Estimates for ideal, clean interfaces

crystal, method, remark, result
F-43m SiC (100) grown on P-4m2 AlInP2 (001) [zincblende (100)], ML-estimated r²SCAN+rVV10, -, separation work 2.22 J m⁻²
P4/mbm Ta3B2 (110) grown on P4_2/mnm TaO2 (100), ML-estimated r²SCAN+rVV10, -, separation work 2.94 J m⁻²
P-6m2 MoP (0001) grown on Pm-3m KMgF3 (100), ML-estimated r²SCAN+rVV10, this method failed a lab check: work of separation, separation work 1.12 J m⁻²
P6_3/mmc Tb (10-11) grown on P6_3/mmc Be (0001), ML-estimated r²SCAN+rVV10, -, separation work 2.63 J m⁻²
Fm-3m ThP (100) grown on I4/mmm Pt2Si (101), ML-estimated r²SCAN+rVV10, -, separation work 2.33 J m⁻²
P6_3/mmc InGaO3 (11-20) grown on F-43m LiAlSi (100), ML-estimated r²SCAN+rVV10, -, separation work 2.9 J m⁻²
Fm-3m Cu (110) grown on Fd-3m MgSc2S4 (110), ML-estimated r²SCAN+rVV10, this method failed a lab check: work of separation, separation work 1.26 J m⁻²
P4_2/mnm MgF2 (100) grown on I-42d CuInTe2 (110), ML-estimated r²SCAN+rVV10, -, separation work 0.34 J m⁻²
Fm-3m TiN (100) grown on F-43m GaP (100), ML-estimated r²SCAN+rVV10, this method failed a lab check: work of separation, separation work 0.94 J m⁻²
P4_2/mnm MoO2 (100) grown on P6_3/mmc NiAs (10-10), ML-estimated r²SCAN+rVV10, -, separation work 0.93 J m⁻²
P-421m AgYTe2(001) on C2/c LuNbO4(010), ML-estimated r²SCAN+rVV10, -, separation work 0.58 J m⁻²
Fm-3m HfC (100) grown on P6_3/mmc BaNiO3 (11-20), ML-estimated r²SCAN+rVV10, this method failed a lab check: work of separation, separation work 1.62 J m⁻²
P6_3/mmc Zr (0001) grown on Pca2_1 CoAsS (120), ML-estimated r²SCAN+rVV10, this method failed a lab check: work of separation, separation work 3.85 J m⁻²
I4/mcm Ta2Si (112) grown on Fm-3m Ir (111), ML-estimated r²SCAN+rVV10, -, separation work 5.18 J m⁻²
Fm-3m Co2MnSi (110) grown on P-3m1 MgO2H2 (0001), ML-estimated r²SCAN+rVV10, this method failed a lab check: work of separation, separation work 0.42 J m⁻²
Im-3m K (100) grown on Fd-3m LaPt2 (100), ML-estimated r²SCAN+rVV10, -, separation work 1.17 J m⁻²
F-43m DyNiSb (110) grown on Pnma CaTiO3 (001), ML-estimated r²SCAN+rVV10, -, separation work 1.42 J m⁻²
Al (001)/Bi2O3 (−101) (bismite type) interface, ML-estimated r²SCAN+rVV10, this method failed a lab check: a work of adhesion's change between two substrates, ideal work of separation (W_sep) 1.11 J m⁻²
Hf (0001)/CaMoO4 (001) (scheelite type) interface, ML-estimated r²SCAN+rVV10, this method failed a lab check: a work of adhesion's change between two substrates, ideal work of separation (W_sep) 2.91 J m⁻²
Pnma SrCO3 (001) grown on R-3m RbHoSe2 (10-14), ML-estimated r²SCAN+rVV10, -, separation work 0.51 J m⁻²
P63/mmc Sm(0001) on Pbcn W2C(101), ML-estimated r²SCAN+rVV10, -, separation work 3.95 J m⁻²
R3m NiS(11-20) on R-3m PtCoO2(0001), ML-estimated r²SCAN+rVV10, -, separation work 3.76 J m⁻²
Pm-3m TiIr3 (100) grown on F-43m GaAs (110), ML-estimated r²SCAN+rVV10, this method failed a lab check: work of separation, separation work 3.22 J m⁻²
Fd-3m LaMg2(100) on Fm-3m YSe(100), ML-estimated r²SCAN+rVV10, -, separation work 0.98 J m⁻²
Pna21 BiInO3(110) on P21/c NdSe2(100), ML-estimated r²SCAN+rVV10, -, separation work 0.84 J m⁻²
P6_3/mmc RhTe (10-10) grown on C2/m Pt3Si (10-1), ML-estimated r²SCAN+rVV10, -, separation work 1.85 J m⁻²
Fm-3m YB12 (110) grown on R-3c NaNO3 (10-11), ML-estimated r²SCAN+rVV10, this method failed a lab check: work of separation, separation work 0.97 J m⁻²
Fd-3m YIr2 (100) grown on F-43m CdS (100), ML-estimated r²SCAN+rVV10, this method failed a lab check: work of separation, separation work 2.24 J m⁻²
P4/nmm WO3 (001) grown on Fm-3m LaN (100), ML-estimated r²SCAN+rVV10, -, separation work 1.15 J m⁻²
Pm-3m LaZn (110) grown on I4/mcm Ba3SiO5 (112), ML-estimated r²SCAN+rVV10, this method failed a lab check: work of separation, separation work 0.83 J m⁻²
P6_3/mmc Os (0001) grown on R-3c Cr2O3 (0001), ML-estimated r²SCAN+rVV10, this method failed a lab check: work of separation, separation work 2.85 J m⁻²
Fm-3m Be2C (111) grown on R-3c Al2O3 (0001), ML-estimated r²SCAN+rVV10, -, separation work 1.37 J m⁻²